Predictions of a model fitted to DFT:

Crystal	Symmetry	System	Theory	Remark	Result
Sc3Au3Bi4	I-43d	interstitial Ni	an ML model of the study of a defect (r2SCAN+rVV10, against HSE06's band edges)	further charges may be stable	energy of formation of the defect with the Fermi energy at the gap centre, in the growth limit that favours it 1.23 eV
Zn	Fm-3m	dilute Mg solute	ML-r²SCAN	-	heat of solution ΔH_sol from the pure element 0.01 eV
B₀.₉N₀.₁O₁.₆/4H-SiC heterojunction	-	-	ML-r2SCAN with hybrid band edges	a learned potential made the glass; this method failed a lab check	CBO (insulator relative to the semiconductor) 3.44 eV
Fe2Ge5Al	P3	-	ML-r²SCAN	-	predicted band-gap energy 0.00 eV
non-crystalline As–Te–S (21 at.% As, 10 at.% Te and 69 at.% S)	-	-	ML-r2SCAN+rVV10	a learned potential made the glass	ρ 3.04 g/cm³
interface between Gd and GaN(0001)	-	-	ML-r2SCAN with HSE06 band edges	this method failed a lab check; 4f levels left out	electron injection barrier 0.87 eV
cubic CeO₂(110)/trigonal Cs₂PtC₂(101̄0) interface	-	-	ML-r2SCAN+rVV10 with HSE06 band edges	-	valence band discontinuity ΔE_v (positive if higher in the film) -2.66 eV
junction between InAlP (62.5% In) and In₀.₃₇₅Al₀.₆₂₅As₀.₅₆₂₅Sb₀.₄₃₇₅ grown on GaAs(001)	-	-	ML-HSE06 + spin-orbit coupling	this method failed a lab check	conduction band discontinuity ΔE_c (positive if higher in the second layer) -0.14 eV